| Compound | Symmetry | System | Functional | Ionization potential (IP) [eV] |
|---|---|---|---|---|
| MgAl$_{3}$Ge$_{9}$MoN$_{17}$ | P6$_{3}$/mmc, hexagonal | (0001) face | ML-r²SCAN | 4.37 |